Compound	Space group	System	Method	Lattice thermal conductivity without isotope scattering [W/m-K]
monoclinic RaSrFe4Se6	C2/c	300 K	ML-r2SCAN+rVV10	0.66
orthorhombic Na2BeF4 (sodium tetrafluoroberyllate)	Ama2	300 K	ML-r2SCAN	1.44
rhombohedral CdSe (cadmium selenide)	R3m	300 K	ML-r2SCAN+rVV10	5.0
orthorhombic LiAlSi27As6	Pbcn	300 K	ML-r2SCAN	6.9